Machine-learning estimates, not calculations

We ran surrogate hybrid DFT (HSE06) on the Ni–C complex (Ni_i–C_Si) in 4H-SiC and found that its binding energy (positive if they attract) (C_Si(0) + Ni_i(+2) → C_Si–Ni_i(+2)) is 1.08 eV.

When the O–Sr complex (O_i–Sr_Cu) in cuprite Cu2O is calculated with surrogate hybrid DFT (HSE06), the binding energy (positive if they attract) (Sr_Cu(+1) + O_i(-2) → Sr_Cu–O_i(-1)) is 1.97 eV.

We ran ML-hybrid DFT (HSE06) on vanadium at an interstitial site complexed with H at an interstitial site in diamond-cubic Ge (Fd-3m, No. 227) and found that its binding energy (positive if they attract) (H_i(-1) + vanadium_i(+1) → H_i–vanadium_i(0)) is 1.58 eV.

When the vacancy–In complex (Vac_Ga–In_Ga) in wurtzite GaN (P63mc, No. 186) is calculated with surrogate hybrid DFT (HSE06), the binding energy (positive if they attract) (between neutral defects) is 0.11 eV.

When the N–P complex (N_i–P_Si) in quartz (SiO2) (P3221, No. 154) is calculated with ML-hybrid DFT (HSE06), the binding energy (positive if they attract) (Fermi level at the valence band's top) is -1.98 eV.

We ran ML-estimated hybrid DFT (HSE06) on the Cu–Ga complex (Cu_i–Ga_Si) in zinc-blende Si0.5Ge0.5 (ordered alloy) and found that its binding energy (positive if they attract) (Ga_Si(-1) + Cu_i(+1) → Ga_Si–Cu_i(0)) is 0.48 eV.

We ran surrogate hybrid DFT (HSE06) on the F–F complex (F_N–F_N) in h-BN and found that its binding energy (positive if they attract) (F_N(-1) + F_N(0) → F_N–F_N(-1)) is 1.8 eV.

When the Cl–Sc complex (Cl_i–Sc_W) in 2H-WS2 (P63/mmc, No. 194) is calculated with ML-predicted hybrid DFT (HSE06), the binding energy (positive if they attract) (Sc_W(-1) + Cl_i(+1) → Sc_W–Cl_i(0)) is 1.24 eV.

We ran ML-hybrid DFT (HSE06) on the Li–N complex (Li_i–N_O) in corundum (Al2O3) and found that its binding energy (positive if they attract) (N_O(0) + Li_i(+1) → N_O–Li_i(+1)) is 0.15 eV.

We ran ML-hybrid DFT (HSE06) on Be on In's site next to Ti on In's site in InGaZnO4 (P2/m) (an ordered alloy) and found that its binding energy (positive if they attract) (between neutral defects) is 2.64 eV.

We ran ML-hybrid DFT (HSE06) on the Si–In complex (Si_Al–In_Al) in B3 AlAs and found that its binding energy (positive if they attract) (Fermi level at the conduction band's bottom) is 0.05 eV.

When the Ta–Cu complex (Ta_Al–Cu_Al) in rhombohedral perovskite LaAlO3 is calculated with ML-hybrid DFT (HSE06), the binding energy (positive if they attract) (Cu_Al(+1) + Ta_Al(+2) → Cu_Al–Ta_Al(+3)) is -0.08 eV.